Machine-learning estimates, not calculations

{"formula": "cubic Fe4N(111)/tetragonal MnPd(110)", "xc": "ML-r2SCAN+rVV10", "W_sep [J m⁻²]": 3.59}